Estimated by a model fitted to DFT

ML-HSE06 predicts that a selenium–gallium defect pair (Se_O–Ga_Zr) in m-zirconium(IV) oxide (remark: shallow levels aren't counted) has a (+1/-1) level relative to the valence band maximum of 2 eV. ML-predicted HSE06 gives a strontium–indium defect pair (Sr_Hf–In_Zr) in HfZrO4 (hafnium zirconate) in Pc, No. 7 (an ordered alloy) (remark: shallow levels aren't counted) a (-1/-3) level relative to the valence band maximum of 1.51 eV. surrogate HSE06 predicts that Ge on Al's site next to interstitial Li in alpha-Al2O3 in R-3c (remark: shallow levels aren't counted) has a (+2/0) level relative to the valence band maximum of 4.98 eV. surrogate HSE06 gives a pair made of a substitutional vanadium atom and a substitutional silver atom in diamond (carbon) (remark: shallow levels aren't counted) a (0/-1) level relative to the valence band maximum of 2.44 eV. ML-HSE06 gives an oxygen–chlorine defect pair (O_i–Cl_Si) in diamond cubic elemental silicon (remark: shallow levels aren't counted) a (+1/0) level relative to the valence band maximum of 0.94 eV. estimated HSE06 gives an iron–sulfur defect pair (Fe_i–S_O) in monoclinic hafnium(IV) oxide (remark: shallow levels aren't counted) a (-1/-2) level relative to the valence band maximum of 5.35 eV. ML-predicted HSE06 gives Ga on As's site next to Lu on Ga's site in zinc-blende GaAs in F-43m (remark: shallow levels aren't counted) a (0/-1) level relative to the valence band maximum of 0.59 eV. ML-estimated HSE06 gives Cl on C's site next to interstitial Co in 4H-SiC in P63mc (remark: shallow levels aren't counted) a (+4/+3) level relative to the valence band maximum of 0.78 eV.